Ca₂Zr₅Rh₄ (space group #69) was studied in ML-r²SCAN, where its predicted bandgap equals 0.00 eV.